These calculated values have been blurred a little, so none is exact

* Y2O3 (Ia-3), Hf migration by the vacancy mechanism, bixbyite, on Y's site, paired with a vacancy of Y, charge -2: approximate DFT-r2SCAN Em (3D) 3.21 eV
* tetragonal tin monoxide (P4/nmm), interstitial C (C_i) diffusion, 2- charge state: approximate DFT-HSE06 (remark: In r2SCAN a form with the displaced host atom further from the guest, or the host further rearranged, lies up to 0.8 eV below the lowest compact form) Em in the (0 0 1) plane 1.53 eV
* GaP (F-43m), Pd migration by the interstitial mechanism, zinc-blende, charge 0: approximate DFT-HSE06 Em (3D) 0.6 eV
* zinc-blende gallium arsenide (F-43m), interstitial B (B_i) diffusion, 1+ charge state: approximate DFT-r2SCAN Em (3D) 0.79 eV
* BeO (P63mc), Cl migration by the vacancy mechanism, wurtzite, on O's site, paired with a vacancy of O, charge +3: approximate DFT-r2SCAN (remark: The guest and the vacancy have formal charges of one sign, so they may repel, and be kept together only by the definition) Em in the (0 0 1) plane 2.59 eV
* rutile germanium dioxide (P4_2/mnm), interstitial Ca (Ca_i) diffusion, 2+ charge state: approximate DFT-r2SCAN migration energy barrier along the [0 0 1] direction 0.12 eV
* zircon-type hafnium silicate (I4_1/amd), interstitial Pt (Pt_i) diffusion, neutral charge state: approximate DFT-r2SCAN migration energy barrier along the [0 0 1] direction 0.96 eV
* corundum alumina (R-3c), interstitial P (P_i) diffusion, 5+ charge state: approximate DFT-r2SCAN (remark: r2SCAN's barrier changed by +0.91 eV from the smaller supercell to the larger, so it may not be converged in the cell's size) Em (3D) 3.4 eV
* zinc-blende ZnS (F-43m), interstitial O (O_i) diffusion, neutral charge state: approximate DFT-HSE06 Em (3D) 2.37 eV
* Sc2O3 (Ia-3), La migration by the vacancy mechanism, bixbyite, on Sc's site, paired with a vacancy of Sc, charge -3: approximate DFT-HSE06 Em (3D) 3.11 eV
* monoclinic zirconia (P2_1/c), interstitial Li (Li_i) diffusion, 1+ charge state: approximate DFT-HSE06 Em in the (1 0 0) plane 1.18 eV
* TiSi2 (Fddd), Ni migration by the vacancy mechanism, C54, on Ti's site, paired with a vacancy of Ti: approximate DFT-r2SCAN migration energy barrier along the [1 1 0] direction 3.49 eV
* 3C-silicon carbide (F-43m), diffusion of the P_Si-V_Si complex, 1+ charge state: approximate DFT-r2SCAN (remark: In r2SCAN the search met a form with two or more host atoms on other elements' sites, 3.4 eV under the path's top; The program warned of excitonic_instability at the lowest form or on the highest hop, so an electronic state may not be the lowest; At the highest saddle the closed shell isn't the lowest electronic state; If the spin changes on the way, to 2 unpaired electrons, the barrier in r2SCAN could be as low as 5.68 eV; If the spin changes on the way, to 2 unpaired electrons, the barrier in HSE06 could be as low as 6.40 eV) Em (3D) 6.8 eV
* β-silicon nitride (P6_3/m), interstitial H (H_i) diffusion, 1+ charge state: approximate DFT-HSE06 migration energy barrier along the [0 0 1] direction 0.89 eV
* rhombohedral lithium tantalate (R3c), interstitial C (C_i) diffusion, 4+ charge state: approximate DFT-r2SCAN (remark: In r2SCAN a form with the displaced host atom further from the guest, or the host further rearranged, lies up to 0.2 eV below the lowest compact form) Em (3D) 1.99 eV
* ordered zinc-blende In0.5Ga0.5As (P-4m2), interstitial Cu (Cu_i) diffusion, 1+ charge state: approximate DFT-HSE06 (remark: The lowest form's or the saddle's largest moves, in the smaller cell and then in HSE06, add up to over 0.8 Å, so HSE06's value is less sure) Em in the (0 0 1) plane 0.58 eV
* garnet YAG (Ia-3d), interstitial C (C_i) diffusion, 2- charge state: approximate DFT-r2SCAN Em (3D) 1 eV
* bulk 2H-tungsten disulfide (P6_3/mmc), interstitial Cl (Cl_i) diffusion, 1- charge state: approximate DFT-r2SCAN (remark: r2SCAN's barrier changed by -0.32 eV from the smaller supercell to the larger, so it may not be converged in the cell's size) Em in the (0 0 1) plane 1.03 eV
* rock-salt magnesium oxide (Fm-3m), interstitial F (F_i) diffusion, 1- charge state: approximate DFT-HSE06 Em (3D) 1.19 eV
* monoclinic hafnium oxide (P2_1/c), interstitial H (H_i) diffusion, 1- charge state: approximate DFT-r2SCAN (remark: The r2SCAN search in the smaller supercell gave a path whose top lies 0.5 eV above this path's highest saddle in that same cell) Em in the (1 0 0) plane 1.91 eV
* NiSi (Pnma), Zn migration by the vacancy mechanism, orthorhombic, on Ni's site, paired with a vacancy of Ni: approximate DFT-r2SCAN migration energy barrier along the [0 1 0] direction 2.21 eV
* Si (Fd-3m), Hf migration by the interstitial mechanism, diamond-cubic, charge 0, unpaired electrons: 2: approximate DFT-r2SCAN (remark: If the spin changes on the way, to 0 unpaired electrons, the barrier in HSE06 could be as low as 2.17 eV) Em (3D) 2.57 eV
* rock-salt zirconium nitride (Fm-3m), diffusion of the Mn_Zr-V_Zr complex: approximate DFT-r2SCAN (remark: The lowest form has the vacancy as far from the guest as the definition allows, so they may repel, and be kept together only by the definition) Em (3D) 3.92 eV
* diamond-cubic carbon (Fd-3m), interstitial Ag (Ag_i) diffusion, neutral charge state, unpaired electrons: 3: approximate DFT-HSE06 (remark: If the spin changes on the way, to 1 unpaired electrons, the barrier in r2SCAN could be as low as 4.51 eV; If the spin changes on the way, to 1 unpaired electrons, the barrier in HSE06 could be as low as 4.36 eV) Em (3D) 5.87 eV
* diamond-cubic germanium (Fd-3m), interstitial Ta (Ta_i) diffusion, 2+ charge state, unpaired electrons: 3: approximate DFT-r2SCAN Em (3D) 1.21 eV
* La2O3 (P-3m1), Mg migration by the vacancy mechanism, hexagonal, on La's site, paired with a vacancy of La, charge -4: approximate DFT-r2SCAN (remark: The guest and the vacancy have formal charges of one sign, so they may repel, and be kept together only by the definition) Em in the (0 0 1) plane 1.47 eV
* TiO2 (I41/amd), Ar migration by the interstitial mechanism, anatase, charge 0: approximate DFT-r2SCAN Em (3D) 0.02 eV
* zinc-blende boron nitride (F-43m), interstitial Au (Au_i) diffusion, 1+ charge state: approximate DFT-r2SCAN Em (3D) 3.54 eV
* wurtzite gallium nitride (P6_3mc), interstitial Ti (Ti_i) diffusion, 3+ charge state, unpaired electrons: 1: approximate DFT-r2SCAN Em in the (0 0 1) plane 1.56 eV
* zinc-blende aluminum arsenide (F-43m), diffusion of the Se_As-V_As complex, 2+ charge state: approximate DFT-r2SCAN (remark: The guest and the vacancy have formal charges of one sign, so they may repel, and be kept together only by the definition) Em (3D) 2.92 eV
* zinc-blende ZnTe (F-43m), interstitial S (S_i) diffusion, 2- charge state: approximate DFT-HSE06 Em (3D) 1.23 eV
* fluorite-type calcium fluoride (Fm-3m), interstitial Ge (Ge_i) diffusion, neutral charge state: approximate DFT-r2SCAN Em (3D) 0.99 eV